Surrogate-model predictions for known or invented materials (not first-principles results).

According to ML-HSE06 with spin-orbit coupling where it matters, over all directions, Bi4Nb10TcTeO36 (P-1) has an average electron effective mass of 2.75 m0. At the ML-DFT-r2SCAN level, the (10-14) ordered MnFe2Ge0.75Si0.25 surface (R-3m) shows a work function φ of 4.11 eV.